Output of a DFT surrogate.

Task: estimate the ML-r2SCAN+rVV10 result for amorphous Si78Zr22 oxynitride with 79% N (remark: a learned potential made the glass).
Answer: Young's modulus of elasticity 189 GPa